* melt-quenched amorphous Si38.6Al2.5O14.7N44.2: ML-r2SCAN+rVV10 (remark: a learned potential made the glass) modulus of elasticity in tension 217 GPa
* amorphous copper-titanium-cobalt-boron (66 at.% Cu, 13 at.% Ti, 9 at.% Co and 12 at.% B): ML-DFT (r2SCAN) (remark: a learned potential made the glass; the modulus is about 15% above a fully relaxed glass's) modulus of elasticity in tension 109 GPa
* melt-quenched amorphous Bi-Hf-Mg-O (cation ratio Bi:Hf:Mg = 42:30:28): ML-r2SCAN+rVV10 (remark: a learned potential made the glass) modulus of elasticity in tension 81 GPa
* amorphous Al51Si28Sc21 oxynitride with 50% N: ML-r2SCAN+rVV10 (remark: a learned potential made the glass) modulus of elasticity in tension 172 GPa
* melt-quenched amorphous Zn-Si-W-Ge-O (cation ratio Zn:Si:W:Ge = 38:33:21:8): ML-r2SCAN+rVV10 (remark: a learned potential made the glass) modulus of elasticity in tension 56 GPa
* amorphous Si56Co44 oxide: ML-r2SCAN+rVV10 (remark: a learned potential made the glass) modulus of elasticity in tension 64 GPa
* melt-quenched amorphous SiB1.739C1.609 (2.679 g/cm3): ML-r2SCAN+rVV10 (remark: a learned potential made the glass) modulus of elasticity in tension 308 GPa
* amorphous iron-cobalt-nickel-boron (39 at.% Fe, 37 at.% Co, 15 at.% Ni and 9 at.% B): ML-DFT (r2SCAN) (remark: a learned potential made the glass; the modulus is about 15% above a fully relaxed glass's) modulus of elasticity in tension 152 GPa
* melt-quenched amorphous P24.9B5.5Ge1.9O54.1N13.5: ML-r2SCAN+rVV10 (remark: a learned potential made the glass) modulus of elasticity in tension 69 GPa
* melt-quenched amorphous tantalum-nitrogen (66 at.% Ta and 34 at.% N): ML-DFT (r2SCAN) (remark: a learned potential made the glass; the modulus is about 15% above a fully relaxed glass's) modulus of elasticity in tension 232 GPa
* melt-quenched amorphous niobium-germanium-selenium (29 at.% Nb, 18 at.% Ge and 53 at.% Se): ML-r2SCAN+rVV10 (remark: a learned potential made the glass) modulus of elasticity in tension 43.1 GPa
* melt-quenched amorphous SiC0.903N1.323 (2.856 g/cm3): ML-r2SCAN+rVV10 (remark: a learned potential made the glass) modulus of elasticity in tension 260 GPa
* melt-quenched amorphous germanium-silicon-tellurium (20 at.% Ge, 19 at.% Si and 61 at.% Te): ML-r2SCAN+rVV10 (remark: a learned potential made the glass) modulus of elasticity in tension 20.6 GPa
* melt-quenched amorphous Ta-Y-O (cation ratio Ta:Y = 57:43): ML-r2SCAN+rVV10 (remark: a learned potential made the glass) modulus of elasticity in tension 103 GPa
* melt-quenched amorphous La-Ga-Hf-O (cation ratio La:Ga:Hf = 69:17:14): ML-r2SCAN+rVV10 (remark: a learned potential made the glass) modulus of elasticity in tension 87 GPa
* melt-quenched amorphous tantalum-silicon-tellurium-sulfur (9 at.% Ta, 23 at.% Si, 61 at.% Te and 7 at.% S): ML-r2SCAN+rVV10 (remark: a learned potential made the glass) modulus of elasticity in tension 19.1 GPa